Source of all values: a machine-learned model estimating the named method's output, not calculations or measurements. Some random noise has been added.

Evaluating the segregation energy (minimum dopant energy over interface sites minus its energy within the semiconductor) for YSi on Ge (100) with one C atom in place of a host Ge atom at the interface (remark: an idealized interface) with estimated r2SCAN gives -1.25 eV.
Going by estimated r2SCAN, the interfacial segregation energy for the Eu (bcc)/Ge (100) interface with the Se_Ge substitutional defect (remark: an idealized interface) should be -4.44 eV.
For the impurity-modified work of separation for the Ru (0001)/C-terminated tungsten carbide-type WC (0001) junction incorporating B at a dose of 6.8e14 cm^-2 (remark: not checked against measurements), the estimated r2SCAN value is 2.9 J/m2.
For a system consisting of B on a host lattice site at the interface of CoSi2 on Ge (111) (remark: an idealized interface), the estimated r2SCAN segregation energy is 0.4 eV.
The estimated HSE06 prediction for the pair binding energy for neutral pair from neutral constituents (energy cost of separating the pair) of a Cu–Ga defect pair (Cu_Ge–Ga_Ge) in diamond-cubic germanium (Fd-3m) is 0.3 eV.
Based on estimated HSE06, the binding energy E_b (isolated defects minus complex) for neutral pair from neutral constituents for Zn replacing Si adjacent to La replacing Si in zinc-blende Si₀.₅Ge₀.₅ (alloy in an ordered configuration) is estimated at 0.87 eV.
System: the copper-sulfur pair (CuSi–SSi) in zincblende Si0.5Ge0.5 (F-43m, cubic, ordered alloy); functional: estimated HSE06; binding energy of the complex for neutral defects (positive = bound): about 1.45 eV.
With exchange and correlation described by estimated r2SCAN, the segregation energy for an interface between V3Si (A15) and Ge (110) containing a single Se atom replacing Ge (remark: an idealized interface) is about -2.6 eV.
Evaluating the pair binding energy (neutral charge states, negative if unbound) for the first-neighbour pair formed by Se at a site normally held by Mo and a single Al adatom in 1L MoTe2 with estimated HSE06 gives 2.56 eV.
